ML-DFT (r2SCAN) predicts that Ni₂LaSb₂ (C2/m) has a formation energy with spin-orbit coupling of -0.7 eV/atom.